Surrogate-model predictions for materials that may not exist (not calculations)

Al(111) on top of rhenium trioxide-type ReO3(110) by ML-r2SCAN+rVV10 (remark: this method failed a lab check) => work of interfacial separation per unit area 1.93 J m-2
Ta(110) on top of Ta-terminated ε-Fe2N-type Ta2N(10−11) by ML-r2SCAN+rVV10 (remark: this method failed a lab check) => work of interfacial separation per unit area 4.75 J m-2
AgMg(110) on Ti-ended TiB2(0001) (aluminium diboride structure) by ML-r2SCAN+rVV10 (remark: this method failed a lab check) => work of interfacial separation per unit area 3.14 J m-2
Au(111) on top of anti-rutile-type Ti2N(101) by ML-r2SCAN+rVV10 (remark: this method failed a lab check) => work of interfacial separation per unit area 3.07 J m-2
Mo(110) on top of TiSi2(001) (C54 type) by ML-r2SCAN+rVV10 (remark: this method failed a lab check) => work of interfacial separation per unit area 4.62 J m-2
CuPd(110) on Hf-ended SrHfO3(101) (orthorhombic perovskite structure) by ML-r2SCAN+rVV10 (remark: this method failed a lab check) => work of interfacial separation per unit area 1.49 J m-2
Na(110) on LiTaO3(11−20) (lithium niobate structure) by ML-r2SCAN+rVV10 (remark: this method failed a lab check) => work of interfacial separation per unit area 0.80 J m-2
Re(0001) on top of shcherbinaite-type V2O5(001) by ML-r2SCAN+rVV10 (remark: this method failed a lab check) => work of interfacial separation per unit area 1.58 J m-2
Bi(0001) on top of rock salt-type HfC(001) by ML-r2SCAN+rVV10 (remark: this method failed a lab check) => work of interfacial separation per unit area 0.67 J m-2
Sr(001) on top of FeB-type TiB(101) by ML-r2SCAN+rVV10 (remark: this method failed a lab check) => work of interfacial separation per unit area 1.75 J m-2
Sn(100) on top of Sr-terminated cubic perovskite-type SrVO3(001) by ML-r2SCAN+rVV10 (remark: this method failed a lab check) => work of interfacial separation per unit area 0.73 J m-2
Ir(001) on top of ruthenium diboride-type OsB2(110) by ML-r2SCAN+rVV10 (remark: this method failed a lab check) => work of interfacial separation per unit area 5.06 J m-2
AgMg(110) on top of Ti-terminated 211 MAX-type Ti2AlN(0001) by ML-r2SCAN+rVV10 (remark: this method failed a lab check) => work of interfacial separation per unit area 3.17 J m-2
TiN(001) on top of Hf-terminated orthorhombic perovskite-type SrHfO3(101) by ML-r2SCAN+rVV10 (remark: this method failed a lab check) => work of interfacial separation per unit area 2.29 J m-2
TiAl(101) on top of molybdenum disilicide-type MoSi2(110) by ML-r2SCAN+rVV10 (remark: this method failed a lab check) => work of interfacial separation per unit area 3.80 J m-2
Co(0001) on top of Mg-terminated aluminium diboride-type MgB2(0001) by ML-r2SCAN+rVV10 (remark: this method failed a lab check) => work of interfacial separation per unit area 3.25 J m-2